Compound  Space group  Theory  Ionisation energy [eV]
tricalcium diphosphide(101̄0) slab  P3̄m1, No. 164  ML-r2SCAN  3.4
Bi₂MnSnS₆(100) slab  P2₁/c, No. 14  ML-r2SCAN  5.5